Estimated by a model fitted to DFT

α-quartz SiO2, nearest-neighbor pair of an extra, interstitial N atom and B in place of one Si atom; surrogate HSE06; binding energy with pair and constituents neutral: 3.47 eV
zinc-blende GaAs, Sr-on-Ga substitution next to the B-on-Ga substitution; ML-predicted HSE06; binding energy evaluated at the valence band's top: 0.45 eV